Machine-learning estimates.

ML-DFT-HSE06 predicts that Ba₆Gd₂Te₃O₁₈ [Immm] has an estimated band-gap energy of 4.7 eV.